ML-PBEsol gives cobalt germanide (Co3Ge) [P63/mmc] a bulk modulus of 240 GPa.
ML-r2SCAN predicts that BaV4C4 [P-42m] has a bulk modulus of 149 GPa.
ML-r2SCAN gives the Sr-Cu-Al compound SrCu9Al4 [I4/mcm] a bulk modulus of 113 GPa.
ML-r2SCAN predicts that TiPd3Zn2 [P4/mmm] has a bulk modulus of 162 GPa.
ML-r2SCAN predicts that C3Hf10Mg6N15Sc2 [Immm] has a bulk modulus of 223 GPa.
ML-r2SCAN predicts that the Y-Au-Zn-Al compound Y2Au4ZnAl3 [P-4m2] has a bulk modulus of 111 GPa.
ML-r2SCAN predicts that the Pt-Zn compound Pt5Zn6 [Immm] has a bulk modulus of 176 GPa.
ML-r2SCAN predicts that the Ta-Au compound Ta10Au [I4/mmm] has a bulk modulus of 208 GPa.
ML-r2SCAN+U gives platinum manganese aluminum oxide (PtMnAl2O6) [P-1] a bulk modulus of 194 GPa.
ML-r2SCAN+rVV10 gives LiBS2 (lithium metathioborate) [R-3c] a bulk modulus of 27.7 GPa.
ML-r2SCAN gives iron palladium sulfide (Fe5PdS8) [C2/m] a bulk modulus of 63 GPa.
ML-r2SCAN+rVV10 predicts that ordered Cd0.25Mg0.75Se [P-4m2] has a bulk modulus of 51.7 GPa.
ML-PBEsol gives Y4MgS2 [Cmcm] a bulk modulus of 67 GPa.
ML-r2SCAN gives the Hf-Ta-Al-Fe compound Hf2Ta15Al4Fe18 [R-3m] a bulk modulus of 187 GPa.
ML-r2SCAN predicts that the Ni-Pt-Ag-Mg compound NiPt2Ag12Mg21 [P-1] has a bulk modulus of 70 GPa.
ML-r2SCAN predicts that BaN2Si [I-42d] has a bulk modulus of 128 GPa.
ML-r2SCAN gives the Pt-Au compound Pt5Au [P4/mmm] a bulk modulus of 245 GPa.
ML-r2SCAN+rVV10 predicts that Cu2GeS4Sr [P3221] has a bulk modulus of 68 GPa.
ML-r2SCAN gives the Ca-Sc-Al compound Ca3Sc2Al9 [Immm] a bulk modulus of 62 GPa.
ML-r2SCAN+U predicts that P2Co(SO4)2·4H2O [P21/c] has a bulk modulus of 32.2 GPa.
ML-r2SCAN predicts that VNi6Ir [Amm2] has a bulk modulus of 241 GPa.
ML-r2SCAN predicts that ThMg2Al2Ge2 [P4mm] has a bulk modulus of 72 GPa.
ML-r2SCAN predicts that Ga5GeZr [P4/mmm] has a bulk modulus of 83 GPa.
ML-r2SCAN gives C2SSc3SeTi [R-3m] a bulk modulus of 141 GPa.
ML-r2SCAN predicts that magnesium beryllium telluride (MgBe13Te14) [P3] has a bulk modulus of 57 GPa.
ML-r2SCAN gives the Ca-Pd-Ga compound Ca3Pd4Ga4 [I-43m] a bulk modulus of 83 GPa.
ML-r2SCAN gives NiN (nickel mononitride) [P312] a bulk modulus of 186 GPa.
ML-r2SCAN gives P4Se3Tm8 [C2/m] a bulk modulus of 85 GPa.
ML-r2SCAN gives barium scandium palladium oxide (BaSc2PdO5) [Pnma] a bulk modulus of 140 GPa.
ML-r2SCAN gives MgRhPdSn [Cm] a bulk modulus of 138 GPa.
ML-r2SCAN+U gives F5Ni3O [P2/m] a bulk modulus of 117 GPa.
ML-r2SCAN predicts that hafnium beryllium phosphide (Hf2Be12P7) [P-6] has a bulk modulus of 125 GPa.